In place of calculations or measurements, all entries below give a machine-learned model's estimate of what the named method would yield. Some random noise has been added.

In ML-predicted r²SCAN+rVV10, the work of separation (relaxed separated slabs minus the joined interface, per unit area, with the impurity on its preferred side) associated with TiN(001) on CoSi(110) (FeSi type) with 1/2 ML of H between them (remark: this method has passed no lab check, and failed one on pairs that react) is 0.54 J/m².
Our ML-predicted r2SCAN estimate of the energy of segregation (dopant at the optimal interface site minus dopant in the semiconductor) for Al substituting for Si at the plane of contact between HfGe2 and Si(001) (remark: an idealized interface) is -1.6 eV.
Going by ML-predicted HSE06, the E_bind (neutral defects, positive if bound) for a substitutional Cr impurity at the Si site paired with a substitutional Pt impurity at the Si site in zinc-blende Si0.5Ge0.5 (ordered arrangement of the alloy atoms) should be 0.3 eV.
Property: dopant segregation energy; system: the vanadium interstitial at the junction of ScRh3 and Si(110) (remark: an idealized interface); ML-predicted r2SCAN value: about -2.3 eV.
Checked the ML-predicted HSE06 E<sub>b</sub> (energy released on pairing) for neutral defects for the Br-Fe pair (Br<sub>Ge</sub>–Fe<sub>Ge</sub>) in germanium and got 2.0 eV.
Using ML-predicted r2SCAN, we find that the segregation energy (best interface site versus semiconductor bulk, negative values favour pile-up) for a single Fe interstitial placed at the ErSi-on-SiGe(001) interface (remark: an idealized interface) is -2.5 eV.
